1. tetragonal Bi$_{2}$O$_{2}$Se (101) deposited on rhombohedral Ga$_{2}$O$_{3}$ (0001): ML-r2SCAN+rVV10 (remark: this method failed a lab check) W$_{sep}$ 1.09 J/m²
2. K$_{8}$Ag$_{8}$Gd$_{7}$CrF$_{40}$ (P$\bar{1}$), (10$\bar{1}$)-oriented surface: ML-r2SCAN meta-GGA valence band maximum below the vacuum level 4.82 eV
3. Cr (chromium) (Im$\bar{3}$m), V at infinite dilution: ML-r2SCAN meta-GGA solution enthalpy referenced to the pure solute element 0.17 eV
4. NaF (sodium fluoride) (Pm$\bar{3}$m): ML-r2SCAN meta-GGA (remark: without LO-TO splitting) highest phonon wavenumber at q = 0 (without LO–TO splitting) 169 cm^-1
5. AgInS2 (I-42d), (101) surface: ML-r2SCAN+rVV10 surface formation energy 0.57 J/m²
6. a-Ga$_{2}$O$_{3}$-Sc$_{2}$O$_{3}$ (molar ratio 55:45): ML-r2SCAN meta-GGA (remark: a learned potential made the glass) E$_{form}$ -2.82 eV atom⁻¹
7. a-Ge$_{31}$Ti$_{30}$As$_{22}$Se$_{17}$: ML-r2SCAN meta-GGA (remark: a learned potential made the glass) static dielectric constant ε$_{0}$ 20.9
8. CoSi$_{2}$ (111)/monolayer GeSe junction: ML-r2SCAN+rVV10 ideal work of separation (unrelaxed) 1.22 J/m²
9. Yb$_{2}$Ag$_{6}$Pd$_{3}$Cl$_{16}$ (ytterbium silver palladium chloride) (Cmce), (110)-oriented surface: ML-r2SCAN+rVV10 surface formation energy 0.40 J/m²
10. Zn$_{2}$SiO$_{4}$ (zinc silicate) (P4$_{3}$22), Si–Zn exchange defect, charge: 0: ML-r2SCAN meta-GGA swap energy ΔE$_{swap}$ for two nearby atoms 2.18 eV
11. SrZrO3/YInO3 on AgNbO3(001): an ML model of a dielectric-dependent hybrid+SOC (remark: this method failed a lab check) conduction band lineup (second layer measured from the first layer) -0.29 eV
12. In2Ta3Cl9 (C2/m): ML-r2SCAN+rVV10 electron effective mass 6.6 mₑ